Wherever a method is named below, the value is a machine-learned estimate of what it would give, not a calculation or measurement. Some random noise has been added.

For the nearest-neighbour pair of a single N interstitial and the Co interstitial in Ge, the ML-HSE06 defect binding energy (pair and separate parts all uncharged, positive means bound) is 1.63 eV.
Note that the ML-HSE06 interstitial trapping energy for the Hf interstitial trapped by a dopant-vacancy complex of composition C3V in Si (remark: all defects neutral) is 6.0 eV.
For one Na atom in an interstitial position held at a vacant site bordered by four C in substitutional positions in Ge, ML-HSE06 gives the interstitial detachment energy (cost of moving the added interstitial far from the cluster, all species neutral) as 3.9 eV.
We consider interstitial Nb bound to the dopant-decorated vacancy Sb3V in Ge (Fd-3m), for which the ML-HSE06 attachment energy (one extra neutral interstitial joining a neutral cluster, positive if bound) is about 2.3 eV.
For the pair binding strength (energy by which the neutral pair lies below its separate neutral constituents) for a pair of adjacent defects in SiGe (F-43m) comprising the In_Si substitutional defect and an extra C atom between lattice sites, the ML-HSE06 value is about 1.2 eV.
System: a substitutional F atom paired with substitutional Ru at nearest-neighbour distance in germanium; functional: ML-HSE06; binding energy (energy released when two neutral defects form a neutral pair): about 1.4 eV.
The pair binding energy (energy of the isolated neutral defects minus that of the neutral pair) for the 1NN complex of interstitial Ru with Ta occupying one Si site in SiGe (F-43m), according to ML-HSE06, is 2.08 eV.
Result for a single Co interstitial and one Zr atom in an interstitial position in adjacent positions in the SiGe, ordered as zinc blende (the real alloy is random) lattice, ML-HSE06 level, pair binding energy (neutral charge states, negative if unbound): 1.34 eV.
The ML-HSE06 functional places the attachment energy (one extra neutral interstitial joining a neutral cluster, positive if bound) for the GaV complex in Ge with Co at an interstitial site attached at 3.66 eV.
For the binding energy (neutral pair relative to its separate neutral parts, positive if bound) of SiGe, ordered as zinc blende (the real alloy is random) containing Mg substituting for Ge and Pt on the Ge sublattice as nearest neighbours, ML-HSE06 yields 0.64 eV.
Within the ML-HSE06 approximation, the pair binding energy for one Li atom in an interstitial position with the H-on-Ge substitution as its nearest neighbour in SiGe (remark: all defects neutral) takes the value about 1.5 eV.
